- a-(SnO$_2$)$_{0.557}$(SiO$_2$)$_{0.35}$(Al$_2$O$_3$)$_{0.093}$: ML-r²SCAN+rVV10 (remark: a learned potential made the glass) Young's modulus 100 GPa